Estimated by a model fitted to DFT

When Ibam SiSe2(010) on Fd-3m MgRh2O4(100) is calculated with estimated r2SCAN+rVV10, the work of separation is 1.8 J m⁻².
We ran estimated r2SCAN+rVV10 on B20 PdGa(110)/cubic LaPt2(110) and found that its work of separation is 2.6 J m⁻².
When C2/m Ni3Sn4(20-1) on Pnnm Zr2Se(100) is calculated with estimated r2SCAN+rVV10, the work of separation is 1.9 J m⁻².
When tetragonal NbAs(101)/orthorhombic AlTaO4(010) is calculated with estimated r2SCAN+rVV10 (remark: this method failed a lab check: work of separation), the work of separation is 1.1 J m⁻².
We ran estimated r2SCAN+rVV10 on cubic PmPo(100)/orthorhombic Y3TaO7(010) (remark: this method failed a lab check: work of separation) and found that its work of separation is 1 J m⁻².
When hexagonal Zn(0001)/tetragonal Ir3Si(110) is calculated with estimated r2SCAN+rVV10, the work of separation is 3.9 J m⁻².
We ran estimated r2SCAN+rVV10 on ζ-Fe2N-structured V2C(110) covered by Ga(010) (remark: this method has passed no lab check, and failed one on pairs that react) and found that its work of separation is 3.3 J m⁻².
When bcc Mo(110)/rhombohedral B(10-11) is calculated with estimated r2SCAN+rVV10 (remark: this method failed a lab check: work of separation), the work of separation is 4.5 J m⁻².
When P63/mcm Y5Ge3(0001) on R-3m Sb(0001) is calculated with estimated r2SCAN+rVV10, the work of separation is 1.6 J m⁻².
When orthorhombic Ta5B6(010)/triclinic Ca2V2O7(101) is calculated with estimated r2SCAN+rVV10 (remark: this method failed a lab check: work of separation), the work of separation is 1.1 J m⁻².
When I4/mmm ZrAl3(001) on P63/mmc Ti2GaN(0001) is calculated with estimated r2SCAN+rVV10, the work of separation is 4.1 J m⁻².
We ran estimated r2SCAN+rVV10 on hexagonal Co(0001)/tetragonal NbAs(001) and found that its work of separation is 4.4 J m⁻².
When cubic SrTl(110)/monoclinic TiS3(10-1) is calculated with estimated r2SCAN+rVV10 (remark: this method failed a lab check: work of separation), the work of separation is 1.4 J m⁻².
We ran estimated r2SCAN+rVV10 on cubic Cu3Au(100)/rhombohedral NaLuS2(10-14) (remark: this method failed a lab check: work of separation) and found that its work of separation is 1.2 J m⁻².
When hexagonal Co(10-10)/hexagonal TaB2(0001) is calculated with estimated r2SCAN+rVV10, the work of separation is 5 J m⁻².
When tetragonal VNi3(112)/hexagonal Zr(0001) is calculated with estimated r2SCAN+rVV10, the work of separation is 4.7 J m⁻².
We ran estimated r2SCAN+rVV10 on F-43m TiNiSn(110) on Ama2 Sr2GeSe4(010) and found that its work of separation is 1.3 J m⁻².
We ran estimated r2SCAN+rVV10 on cubic YIr2(110)/fluorite CaF2(110) (remark: this method failed a lab check: work of separation) and found that its work of separation is 1.2 J m⁻².
When cubic LuRh2(100)/CsCl-type NdZn(100) is calculated with estimated r2SCAN+rVV10, the work of separation is 3.7 J m⁻².
We ran estimated r2SCAN+rVV10 on Pb(001) on ZrO2-ended BaZrO3(001) (cubic perovskite structure) (remark: this method failed a lab check: a work of adhesion's change between two substrates) and found that its work of separation is 0.5 J m⁻².
We ran estimated r2SCAN+rVV10 on P21/c NdS2(100) on Pna21 BiInO3(100) and found that its work of separation is 1.2 J m⁻².
We ran estimated r2SCAN+rVV10 on cubic PtAl(100)/cubic HfRu(100) and found that its work of separation is 4 J m⁻².
When fcc Ni(110)/bcc Mo(110) is calculated with estimated r2SCAN+rVV10, the work of separation is 5.1 J m⁻².
When Pm-3n Nb3Au(100) on Pm-3m ErMg(100) is calculated with estimated r2SCAN+rVV10, the work of separation is 3.3 J m⁻².
When CaCu5-type ThIr5(0001)/trigonal SrSb2O6(11-20) is calculated with estimated r2SCAN+rVV10 (remark: this method failed a lab check: work of separation), the work of separation is 3.1 J m⁻².
We ran estimated r2SCAN+rVV10 on C15 ScNi2(110)/tetragonal NbP(001) and found that its work of separation is 4.6 J m⁻².
When C2/m TiO(20-1) on I4/mmm Gd2BiO2(001) is calculated with estimated r2SCAN+rVV10, the work of separation is 2.4 J m⁻².
We ran estimated r2SCAN+rVV10 on tetragonal FePd(101)/tetragonal NbTe4(111) and found that its work of separation is 1.7 J m⁻².
When tetragonal MoO2(100)/rhombohedral LaCuO3(01-12) is calculated with estimated r2SCAN+rVV10, the work of separation is 1.2 J m⁻².
When cubic NiAl(110)/tetragonal WSi2(101) is calculated with estimated r2SCAN+rVV10, the work of separation is 3.5 J m⁻².
When cubic Mo3Ge(100)/cubic RbF(100) is calculated with estimated r2SCAN+rVV10 (remark: this method failed a lab check: work of separation), the work of separation is 0.8 J m⁻².
When cubic TbHg(111)/rhombohedral As(0001) is calculated with estimated r2SCAN+rVV10, the work of separation is 2 J m⁻².